# Estimates from a network trained on simulations for materials that may not exist (not simulated directly)

- K2Ca2Si2O7 (space group C2/m), Ca and Si on each other's sites, charge: 0: ML-DFT (r2SCAN) energy required to interchange two atoms on nearby lattice sites 5.03 eV
- β-AlInₓGa₁₋ₓO₃ (x = 0.25)/β-Al₁.₂₅In₀.₂₅Ga₀.₅O₃, strained to β-Ga₂O₃ (2̄01): an ML model of a dielectric-dependent hybrid + SOC (remark: this method failed a lab check) hole barrier from β-AlIn₀.₂₅Ga₀.₇₅O₃ into β-Al₁.₂₅In₀.₂₅Ga₀.₅O₃ 0.07 eV
- SrCa₂F₆ (space group P6̄, hexagonal): ML-r2SCAN+rVV10 me* 0.66 m_0
- Zn(0001)/AlPO₄(101̄2) (berlinite type) interface: ML-r2SCAN+rVV10 with HSE06 band edges Schottky barrier height for electrons 2.43 eV
- Cu₃Au(111) [Pm3̄m]/PtSi(011) [Pnma] interface, fit 3: ML-r2SCAN+rVV10 (remark: this method failed a lab check) work of separation (WoS) 2.61 J m⁻²
- C₁₆H₁₅AsO₃ (space group P6₃cm, hexagonal): ML-hybrid DFT (HSE06) estimated bandgap energy 4.28 eV
- Si₂Ge₁₄Se₃S₂₁ (space group C2/m, monoclinic): ML-r2SCAN+rVV10 formation enthalpy -0.33 eV atom⁻¹
- Zn3Ge6AsS9I9 (space group P-1): ML-r2SCAN+rVV10 effective mass (holes) 3.7 m_0
- Ge₃Se₂S (space group P1̄, triclinic): ML-DFT (r2SCAN) static dielectric constant 19.2
- Co(0001) on PtCoO2(11−20) (delafossite structure): ML-r2SCAN+rVV10 (remark: this method failed a lab check) interfacial cleavage energy 2.92 J m⁻²
- PdTe (palladium monotelluride) (space group Imm2, orthorhombic), (110) facet: ML-DFT (r2SCAN) work function Φ 4.95 eV
- Ca₄Ti₃InCoCu₂ (space group Immm, orthorhombic): ML-DFT (r2SCAN) ħω_p 2.01 eV
- NaPH2C2S (space group P-1): ML-DFT (r2SCAN) effective mass (holes) 2.45 m_0
- Ir(001)/LiYF₄(101) (scheelite type) interface: ML-r2SCAN+rVV10 with HSE06 band edges Schottky barrier height for electrons 4.91 eV
- Fm-3m Rh(111) on Fm-3m YP(100): ML-r2SCAN+rVV10 (remark: this method failed a lab check) work of separation (WoS) 3.00 J m⁻²
- amorphous 48ZrO₂–36SiO₂–11CaO–5ZnO (mol%): ML-DFT (r2SCAN) (remark: a learned potential made the glass) static relative permittivity εr 13.1
- (311̄) Ba₂AlGe₂ surface (space group C2/m, monoclinic): ML-RPBE Ead of O using RPBE -1.77 eV
- AgInP₂Se₆ (space group P3̄1c, trigonal), substitutional Cl on the Se site: ML-r2SCAN+rVV10 with HSE06 band edges (remark: further charges may be stable) trap level Et − Ev (+1/0) 0.84 eV
- a-Sb₂₇Ga₁₄Te₅₉: an ML model of a learned potential mass density 5.73 g/cc
- ZnSiGeAs3 (space group Cc), O on As's site, in the growth that favours it most: ML-r2SCAN+rVV10 with HSE06 band edges (remark: further charges may be stable) formation energy for EF in the middle of the band gap 2.54 eV
- PaMnH₆ (space group R3̄m, rhombohedral): ML-DFT (r2SCAN) shear elastic modulus 63 GPa
- Sb₂Te₃ (diantimony tritelluride) (space group R3̄m, rhombohedral), V_{Te} migration, ion charge: -2, path: the easiest: ML-HSE06 on a learned potential's paths activation barrier for hopping 0.80 eV
- Zn₂TeSe (space group I4̄2d, tetragonal), substitutional Al on the Zn site: ML-hybrid DFT (HSE06) (remark: further charges may be stable) trap level Et − Ev (+1/0) 2.28 eV
- Al₀.₃₇₅Ga₀.₆₂₅As₀.₈₁₂₅P₀.₁₈₇₅/Cd₀.₃₁₂₅Mg₀.₆₈₇₅Se₀.₅Te₀.₅, strained to ZnTe (110): ML-HSE06 + SOC (remark: this method failed a lab check) hole barrier from Al₀.₃₇₅Ga₀.₆₂₅As₀.₈₁₂₅P₀.₁₈₇₅ into Cd₀.₃₁₂₅Mg₀.₆₈₇₅Se₀.₅Te₀.₅ 0.81 eV